Estimated by a model fitted to DFT

crystal  theory  remark  W_sep [J/m²]
tetragonal Ba2CaWO6(001)/rhombohedral CuRhO2(10-11) stack  ML-r2SCAN+rVV10  -  1.15
Ag(111) on top of YB-terminated YB2(11−21)  ML-r2SCAN+rVV10  this method has passed no lab check, and failed one on pairs that react  1.83
perovskite Ti3AlC(100)/cubic ZnAl2O4(100) stack  ML-r2SCAN+rVV10  this method failed a lab check: work of separation  3.39
Ag(111) on top of corundum-structured In2O3(0001)  ML-r2SCAN+rVV10  this method failed a lab check: a work of adhesion's change between two substrates  1.21
hexagonal NbSe2(0001)/rhombohedral GeTe(11-20) stack  ML-r2SCAN+rVV10  this method failed a lab check: work of separation  0.43
α-Pa(101)/orthorhombic Ag3Sn(021) stack  ML-r2SCAN+rVV10  -  2.72
tetragonal Mo5Si3(101)/hexagonal Nb2GaC(0001) stack  ML-r2SCAN+rVV10  -  4.75
tetragonal InGaP2(001) [zincblende (100)]/kesterite Cu2ZnSnS4(100) stack  ML-r2SCAN+rVV10  -  1.26
Hf(0001) on top of NiSi(210)  ML-r2SCAN+rVV10  this method has passed no lab check, and failed one on pairs that react  3.84
cubic V3Sb(111)/rhombohedral PtTe(0001) stack  ML-r2SCAN+rVV10  -  2.45
hexagonal Zr5Ge3(10-10)/orthorhombic LaScO3(100) stack  ML-r2SCAN+rVV10  this method failed a lab check: work of separation  2.29
monoclinic Pt3Si(10-1)/monoclinic ZrSe3(001) stack  ML-r2SCAN+rVV10  this method failed a lab check: work of separation  0.91
fcc Ag(110)/orthorhombic V3B4(001) stack  ML-r2SCAN+rVV10  -  3.03
B2 HoRh(110)/cubic GaAs(100) stack  ML-r2SCAN+rVV10  this method failed a lab check: work of separation  2.29
orthorhombic Co2Si(001)/orthorhombic FeAl6(001) stack  ML-r2SCAN+rVV10  -  3.77
cubic La(111)/L12 ThRh3(111) stack  ML-r2SCAN+rVV10  -  3.24
tetragonal Ta5Ge3(110)/B2 YAg(110) stack  ML-r2SCAN+rVV10  -  3
CsCl-type LiTl(100)/4H-CdBr2(0001) [4H polytype] stack  ML-r2SCAN+rVV10  this method failed a lab check: work of separation  0.6
hexagonal FeSn(10-10)/cubic TiW(100) [bcc (100)] stack  ML-r2SCAN+rVV10  -  3.22
fcc Cu(111)/α-Pa(110) stack  ML-r2SCAN+rVV10  -  3.56
Zr(0001) on top of β-gallia-structured Ga2O3(100)  ML-r2SCAN+rVV10  this method failed a lab check: a work of adhesion's change between two substrates  2.15
rock-salt KI(100)/zircon-type TbAsO4(110) stack  ML-r2SCAN+rVV10  -  0.33
bcc Ta(110)/cubic MgPd(111) stack  ML-r2SCAN+rVV10  -  3.41
tetragonal TaO2(100)/cubic FeRh(110) stack  ML-r2SCAN+rVV10  -  1.44